Estimates from a network trained on simulations for known or invented materials (not first-principles results).

At the ML-r2SCAN+rVV10 level, AgBiSnSe3 (space group P63mc) shows a predicted E_g of 0.6 eV.

According to an ML model of a dielectric-dependent hybrid+SOC, the interface of Ba0.5Pb0.5ZrO3 with BaSnO3, pseudomorphic on SrZrO3(001) (remark: this method failed a lab check) has a ΔE_c (BaSnO3 relative to Ba0.5Pb0.5ZrO3) of -2.2 eV.